# Surrogate-model predictions for known or invented materials

ML-r2SCAN predicts that a-Al$_2$O$_3$ covered by crystalline Mo$_3$Ti (remark: a learned potential made the glass) has a unrelaxed work of separation of 2.72 J/m².
ML-r2SCAN+rVV10 predicts that the (110) surface of Tl4GeCS6 in P-1 has a surface energy of 0.25 J/m2.